Estimates, from a fitted model

V2Ta2PrLi2O11: ML-estimated volume per atom = 11.63 Å³
# room-temperature ML-estimated volume per atom for B0.67C0.62N0.38
value = '6.93 Å³'
ML-estimated band gap energy (Cs2H4TeI2): 2.6 eV
Near room temperature, the ML-estimated thermal conductivity of Ca0.3Sr0.7F2 is 1.9 W/m·K.